At the ML-r2SCAN with spin–orbit coupling level, PbTb2Te4 [Pnma] shows a linear spin-splitting coefficient for holes of 0.0000 eV Å.
According to ML-r2SCAN with spin–orbit coupling, Zn4Sc2O7 [P63/mmc] has a linear spin-splitting coefficient for holes of 0.0000 eV Å.
At the ML-r2SCAN with spin–orbit coupling level, Cs5SbP4Se12 [Pcca] shows a linear spin-splitting coefficient for holes of 0.0000 eV Å.
At the ML-r2SCAN with spin–orbit coupling level, Rb2K3IO6 [C2/m] shows a linear spin-splitting coefficient for holes of 0.0000 eV Å.
At the ML-r2SCAN with spin–orbit coupling level, CsBrF [I4/mmm] shows a linear spin-splitting coefficient for holes of 0.0000 eV Å.
According to ML-r2SCAN with spin–orbit coupling, Cs2CdN2ICl [Cm] has a linear spin-splitting coefficient for holes of 0.0940 eV Å.
At the ML-r2SCAN with spin–orbit coupling level, Rb3AcSb2O6 [P21/c] shows a linear spin-splitting coefficient for holes of 0.0000 eV Å.
According to ML-r2SCAN with spin–orbit coupling, Ni3B7O13Br [F-43c] has a linear spin-splitting coefficient for holes of 0.0005 eV Å.
According to ML-r2SCAN with spin–orbit coupling, CsInAl2Cl8 [R-3] has a linear spin-splitting coefficient for holes of 0.0000 eV Å.
At the ML-r2SCAN with spin–orbit coupling level, Ga4SiO8 [C2/m] shows a linear spin-splitting coefficient for holes of 0.0000 eV Å.
At the ML-r2SCAN with spin–orbit coupling level, RaSr2S3 [P-3m1] shows a linear spin-splitting coefficient for holes of 0.0000 eV Å.
According to ML-r2SCAN with spin–orbit coupling, C8F11SO7 [P-1] has a linear spin-splitting coefficient for holes of 0.0000 eV Å.
At the ML-r2SCAN with spin–orbit coupling level, Ba2Sb2O2Se3 [C2/m] shows a linear spin-splitting coefficient for holes of 0.0000 eV Å.
According to ML-r2SCAN with spin–orbit coupling, Sc2NBr2Cl [C2/m] has a linear spin-splitting coefficient for holes of 0.0000 eV Å.
At the ML-r2SCAN with spin–orbit coupling level, C18H16FN [P-1] shows a linear spin-splitting coefficient for holes of 0.0000 eV Å.
According to ML-r2SCAN with spin–orbit coupling, Ag3LiZr2Se6 [C2/m] has a linear spin-splitting coefficient for holes of 0.0000 eV Å.
At the ML-r2SCAN with spin–orbit coupling level, CsNaThBr6 [P-31c] shows a linear spin-splitting coefficient for holes of 0.0000 eV Å.
At the ML-r2SCAN with spin–orbit coupling level, Na3TlIn2O6 [C2/m] shows a linear spin-splitting coefficient for holes of 0.0000 eV Å.
According to ML-r2SCAN with spin–orbit coupling, Ba4As2IBr [I-4] has a linear spin-splitting coefficient for holes of 0.0804 eV Å.
At the ML-r2SCAN with spin–orbit coupling level, SrBiO2F [P21/m] shows a linear spin-splitting coefficient for holes of 0.0000 eV Å.
According to ML-r2SCAN with spin–orbit coupling, Rb3AcSc2S6 [C2/m] has a linear spin-splitting coefficient for holes of 0.0000 eV Å.
At the ML-r2SCAN with spin–orbit coupling level, Li2Ag2CdCl6 [C2/m] shows a linear spin-splitting coefficient for holes of 0.0000 eV Å.
According to ML-r2SCAN with spin–orbit coupling, Ag2InSbO4 [P1] has a linear spin-splitting coefficient for holes of 0.1144 eV Å.
At the ML-r2SCAN with spin–orbit coupling level, Y2PtSe4 [C2/m] shows a linear spin-splitting coefficient for holes of 0.0000 eV Å.
According to ML-r2SCAN with spin–orbit coupling, EuY7Pb2I13F14 [P21/m] has a linear spin-splitting coefficient for holes of 0.0000 eV Å.
At the ML-r2SCAN with spin–orbit coupling level, Pb4Sb3BiO14 [R-3m] shows a linear spin-splitting coefficient for holes of 0.0000 eV Å.
At the ML-r2SCAN with spin–orbit coupling level, Sr4SbPO [I4mm] shows a linear spin-splitting coefficient for holes of 0.0977 eV Å.
At the ML-r2SCAN with spin–orbit coupling level, InBiO3 [P63/mmc] shows a linear spin-splitting coefficient for holes of 0.0000 eV Å.
At the ML-r2SCAN with spin–orbit coupling level, Sc3AsSe6 [C2] shows a linear spin-splitting coefficient for holes of 0.2150 eV Å.
At the ML-r2SCAN with spin–orbit coupling level, LiAg5Br6 [C2/m] shows a linear spin-splitting coefficient for holes of 0.0000 eV Å.
At the ML-r2SCAN with spin–orbit coupling level, Hf8Sn7O32N [Fmmm] shows a linear spin-splitting coefficient for holes of 0.0000 eV Å.
According to ML-r2SCAN with spin–orbit coupling, Ca4ZrO6 [R-3c] has a linear spin-splitting coefficient for holes of 0.0000 eV Å.